Approximate values from a learned model

Y6Ga2Bi (space group Immm) by ML-r2SCAN → resistivity ρ at 300 K 193 μΩ cm